Properties predicted by machine learning for possibly hypothetical materials (not calculations).

1. monoclinic MgZn11Al [No. 12]: ML-r²SCAN plasma energy 6.61 eV
2. monoclinic Sr5Pt2 [No. 15]: ML-r²SCAN plasma energy 2.00 eV
3. Zn4Sn5 [C2/m]: ML-r²SCAN plasma energy 7.41 eV
4. orthorhombic LaPdB2 [No. 38]: ML-r²SCAN plasma energy 3.52 eV
5. Zr2PtAl3 [R-3m]: ML-r²SCAN r2SCAN plasma frequency 3.47 eV
6. orthorhombic Dy2Ir3Ge5 [No. 72]: ML-r²SCAN plasma energy 2.51 eV
7. tetragonal Ag2BiSbSe4 [No. 119]: ML-r²SCAN plasma energy 1.53 eV
8. rhombohedral Ba7Ge6Ir2Au3 [No. 160]: ML-r²SCAN+rVV10 plasma energy 1.95 eV